Estimates, from a fitted model

# ML-estimated fundamental band gap [eV]; ML-estimated heat of formation [eV/at.]; ML-estimated melting point [K]; ML-estimated highest Γ-point phonon frequency [cm⁻¹]
HfTl4Te4: 0.91, -0.51, 923, 163
Y4Ti(SO)4: 0.98, -3.03, 1933, 603
AsGeRu (Pmn21): 0.54, -0.33, 1393, 324
ZrO3: 4.65, -2.89, 1828, 971
KSbS2O6: 4.34, -1.57, 689, 1032
AgYCaS3: 2.77, -1.83, 1544, 299
AgIn0.9Sn0.1O2: 2.99, -1.25, 1510, 636
K2HgSbS4H: 2.52, -0.70, 739, 1015
Na2ZnSn2Se6 (Fdd2): 2.17, -0.74, 837, 274
Si0.2C0.8O2: 8.19, -1.76, 481, 1941
P0.985Si0.015: 1.10, -0.02, 841, 553
K0.96Rb0.04GdS2: 3.80, -2.14, 1825, 266
OAs2: 1.86, -0.66, 792, 573
AlInTl2Te4: 1.05, -0.46, 1053, 305
Cs2Ge3HgTe8: 1.10, -0.42, 785, 263
Zn2Sb0.1P1.9O7: 5.63, -2.29, 1286, 1207
ZnLi2SiS4: 3.96, -1.22, 1265, 547
ZnNa6S4: 3.44, -1.26, 1241, 314
Bi6NbCsS2O16: 3.00, -1.61, 1144, 1053
Sb2Se0.7Te2.3: 0.33, -0.16, 878, 169
MoTaCsO6: 3.25, -2.51, 1522, 1037
SP0.75I0.25: 2.46, -0.18, 555, 548
YNb0.96Ta0.04O4: 4.63, -3.46, 2117, 818
YLi2AsSe4: 1.51, -1.24, 1153, 316